# Learned estimates of DFT results (not first-principles results)

Formula; Space group; System; Functional; Remark; Result
Sr3CaO4; Cmmm; C on Ca's site, in the growth that favours it most; ML-r2SCAN with HSE06 band edges; further charges may be stable; E_form (E_F at midgap) 2.9 eV
monoclinic Cd3Ga2Te6; C2, No. 5; Cd_Te, growth conditions giving the lowest defect formation energy; ML-r2SCAN+rVV10 with HSE06 band edges; further charges may be stable; E_form (E_F at midgap) 2.1 eV
triclinic Bi7Ta3O18; P1, No. 1; H_i; an ML model of the study of a defect (r2SCAN, against HSE06's band edges); further charges may be stable; defect formation energy (DFE) with E_F at the center of the band gap, under defect-favoring growth conditions 0.3 eV
monoclinic As4P7; C2/c, No. 15; P_i, growth conditions giving the lowest defect formation energy; ML-r2SCAN with HSE06 band edges; further charges may be stable; E_form (E_F at midgap) 1.5 eV